ML-DFT-r2SCAN predicts that YAg6P6 in Immm has a lowest plasma frequency ωp of 2.28 eV.

ML-DFT-r2SCAN gives Er2Mg2AlIn3 in P3m1 a lowest plasma frequency ωp of 2.97 eV.